Al1 Co2 Mn1 (Amm2); ML-r2SCAN; mean linear thermal expansion at 300 K 11.4 ppm/K
O1 S6 Sc4 Zn1 (Pmmn), vacant oxygen site (VO); ML-r2SCAN with HSE06 band edges (remark: further charges may be stable); transition level above valence band (+1/0) 1.92 eV